According to ML-r2SCAN, melt-quenched amorphous Fe0.85B0.09Ta0.04Zr0.02 (remark: a learned potential made the glass; the modulus is about 15% above a fully relaxed glass's) has a Young's modulus of 150 GPa.
According to an ML model of a dielectric-dependent hybrid + spin-orbit coupling, a SrTiO3/BiAlxSc1−xO3 (x = 0.25) heterostructure, pseudomorphic on CaTiO3(001) (remark: this method failed a lab check) has an electron barrier from the first layer into the second of 0.74 eV.